Rough figures, taken from calculations and perturbed at random

- Al2O3, S_O–V_O complex in the +2 charge state, θ-phase: approximate HSE06 energy barrier for diffusion (excluding formation) (along [0 1 0]) 1.98 eV